Machine-learning estimates for possibly hypothetical materials (not simulated directly):

Nb4CP3 (P63/mmc), (10-12) facet; ML-r2SCAN; surface energy: 2.22 J/m2